These calculated values have been blurred a little, so none is exact.

For the transition level (+2/−1) above E$_v$ for a nearest-neighbor $\mathrm{C_{N}}$–$\mathrm{Cd_{Ga}}$ pair in α-GaN, the approximate r²SCAN value is 0.78 eV.
We consider Ga on As's site next to Sn on Ga's site in zinc-blende GaAs (F-43m) (remark: Ga_As–Sn_Ga(0) can rearrange into a lower defect; Ga_As–Sn_Ga(-1) can rearrange into a lower defect), for which the approximate HSE06 acceptor level (0/−1) above E$_v$ is about -0.43 eV.
The approximate HSE06 prediction for the donor level (+1/0) above E$_v$ of a nearest-neighbor $\mathrm{Va_{As}}$–$\mathrm{H_{i}}$ pair in cubic BAs (remark: v_As–H_i(0) can rearrange into a lower defect; v_As–H_i can rearrange into a lower defect) is about 0.60 eV.
Entry for a nearest-neighbor $\mathrm{Ta_{Zr}}$–$\mathrm{O_{i}}$ pair in monoclinic ZrO$_2$ (remark: Ta_Zr–O_i(-2) is lower with its parts further apart): approximate PBE0 double acceptor level (−1/−2) above E$_v$ = 5.16 eV.
This section concerns C on N's site next to Ca on Al's site in wurtzite AlN (P63mc) (remark: C_N–Ca_Al(+4) may not be converged), whose transition level (+4/0) above E$_v$ in approximate r²SCAN is about 0.11 eV.
Applied to Y on Hf's site in HfSiO4 (I41/amd), approximate HSE06 gives the acceptor level (0/−1) above E$_v$ as about -0.03 eV.
Estimated donor level (+1/0) above E$_v$ for a nearest-neighbor $\mathrm{N_{O}}$–$\mathrm{N_{O}}$ pair in α-quartz SiO$_2$ (P3$_2$21) (remark: the host may rearrange around N_O–N_O(0); N_O–N_O(0) may not be converged) (approximate PBE0): 2.9 eV.
Density functional theory with approximate r²SCAN puts the transition level (+2/0) above E$_v$ for F on O's site next to Hf on Al's site in theta-Al2O3 (C2/m) at 4.26 eV.
